Neural-network predictions for possibly hypothetical materials

[ML-DFT-r2SCAN] TiS₅C₄ (No. 12), (010) slab: work function = 5.4 eV
[ML-r²SCAN+rVV10] Ga4BiAsS9 (Cmc21), at 300 K: isotopically pure lattice thermal conductivity = 1.9 W/(m K)
[ML-r²SCAN+rVV10 with HSE06 band edges] rhombohedral CsGeI₃(112̄0)/cuprite Cu₂O(111) junction: valence offset (film less substrate) = 0.2 eV
[ML-r²SCAN+rVV10] amorphous As35Si19Te46 (remark: a learned potential made the glass): density = 4.7 g/cm³
[ML-DFT-r2SCAN] Co₂Nb₂Ni₂Pt₃ (No. 65): formation energy = -0.4 eV/atom
[ML-DFT-HSE06] Ba(C₃)F (No. 129): predicted band gap = 0.0 eV
[ML-r²SCAN on a learned potential's paths] CsGaSi₃P₄ (No. 11), Csᵢ migration, ion charge: 3, path: the easiest: migration barrier = 0.5 eV
[ML-r²SCAN+U+rVV10 and HSE06] Pr₃DyO₆ (No. 47): static dielectric constant = 15
[ML-HSE06 on a learned potential's paths] Co₃ZrO₅ (No. 14), migration of the Co vacancy, ion charge: 2, path: the easiest: migration barrier = 0.9 eV
[ML-r²SCAN+rVV10 with HSE06 band edges] Ru(0001)/Y₂Si₂O₇(110) (thortveitite type) interface: electron barrier = 2.5 eV
[ML-G0W0 with spin-orbit coupling] Na4Li6B15N5O20 (P-1): predicted band gap = 7.4 eV
[ML-DFT-r2SCAN] Fe3Ga2Al3O12 (Ia-3d), Al and Ga on each other's sites, charge: 0: energy to exchange two nearby atoms = 0.1 eV